These calculated values have been blurred a little, so none is exact.

For Ni with O in solid solution (700 K), the approximate r²SCAN Gibbs energy of GB segregation is -1.69 eV.
Approximate r²SCAN dopant energy in bulk AlAs relative to bulk GaAs for Zn_Al or Zn_Ga at the AlAs/GaAs(001) interface (incorporated dose: 1.56x10^14 at/cm2): 0.25 eV.
The entry for the Al–Al complex (AlZn–AlZn) in zinc-blende ZnS (F-43m) records the approximate r²SCAN E(2+/0) - E_VBM as 2.5 eV.
The approximate HSE value of the binding energy of the complex (positive = bound) for Sn_Si[0] + C_i[1+] -> (Sn_Si-C_i)[1+] for the C–Sn complex (C_i–Sn_Si) in c-elemental silicon is 0.63 eV.
The table lists the approximate HSE06 (VASP, unrelaxed, spin: True, spin orbit: False) E_seg relative to the bulk for Sb for Si in plane 2 (site 4, with 1 Co and 4 Si as neighbours) at a contact of amorphous Co0.50Si0.50 on Si, sample 2 as -1.20 eV.
For Sc_Al or Sc_Ga at the AlAs/GaAs(001) interface (incorporated dose: 1.56x10^14 at/cm2), we find the approximate r²SCAN band offset shift (AlAs − GaAs) to be about 0.1 eV.
Going by approximate r²SCAN, the upper bound for the barrier height of long-range 3-D migration for diffusion of interstitial S in garnet Y3Al5O12 (Ia-3d, doubly negative) (remark: r2SCAN's barrier changed by +0.52 eV from the smaller supercell to the larger, so it may not be converged in the cell's size; In r2SCAN a form with the displaced host atom further from the guest, or the host further rearranged, lies up to 0.4 eV below the lowest compact form) should be about 2.20 eV.
Approximate r²SCAN | B_Al or B_In at the In0.5Al0.5As/InP(001) interface (incorporated dose: 1.43x10^14 at/cm2) | bulk-to-interface segregation energy ΔE_seg (In0.5Al0.5As bulk reference) | about -0.1 eV
The approximate r2SCAN with HSE06 band edges value of the hole injection barrier for AlN(0001) covered by ZrBi (remark: this method failed its lab check) is 3.43 eV.
For a system consisting of the Sr–Sc complex (SrHf–ScHf) in hafnium dioxide (Pca2_1), the approximate HSE metastable E_CBM - E(1-/2-) is about 4.2 eV.
The maximum E_saddle among steps that move the dopant obtained with approximate HSE for the As–vacancy pair moving on the Si sublattice in 3C-carborundum (F-43m, net charge 0, unpaired electrons: 1) is 5.0 eV.
Approximate HSE | the N–Al complex (NO–AlSn) in rutile stannic oxide (P4_2/mnm) (remark: the host may rearrange around Al_Sn–N_O(0)) | binding energy of the complex (positive = bound) for neutral pair from neutral constituents | 1.08 eV
We report the approximate r²SCAN unrelaxed interfacial separation energy per unit area for the crystalline NbAlC2/HfO2 interface, interfacial oxygen 2 nm⁻² (remark: a learned potential made the glass) as about 3.01 J/m2.
If you need the E_seg relative to the bulk for a-Zr0.50Si0.50/Si (contact sample 1, dopant: Ga_Si, plane 2, site 3, NN: 4 Si), approximate r2SCAN (VASP, relaxed) gives about -0.35 eV.
For the Ga0.875In0.125N/GaN heterojunction grown on GaN(0001) (remark: this method failed a lab check: barrier for holes), we find the approximate HSE06 with spin–orbit coupling valence band offset (In0.125Ga0.875N relative to GaN) to be 0.12 eV.
Next is Ag with N in solid solution (400 K), where approximate r²SCAN puts the Gibbs energy of GB segregation at -0.41 eV.
For the hole injection barrier for the largely disordered Tl3Cr/HfO2 interface, interfacial oxygen 2 nm⁻² (remark: a learned potential made the glass; doubtful), the approximate r2SCAN with HSE06 band edges value is 3.0 eV.
